Estimates for ideal, clean interfaces

Pm-3m BaNbO3(100) on P-3m1 Co2AlSi2(0001) by ML-estimated r2SCAN+rVV10 → W_sep 1.97 J/m2
Zr2Si(001)/NaI(100) by ML-estimated r2SCAN+rVV10 (remark: this method failed a lab check: work of separation) → W_sep 0.66 J/m2
HgCdO2(11-1)/CdTe(110) by ML-estimated r2SCAN+rVV10 → W_sep 0.74 J/m2
TmTl(110)/ThRh3(100) by ML-estimated r2SCAN+rVV10 → W_sep 3.86 J/m2